Machine-learning estimates, not calculations

cubic diamond (C), P_{C}-Ni_{C}; ML-HSE06; binding energy (positive if they attract) (Fermi level at mid-gap) 1.05 eV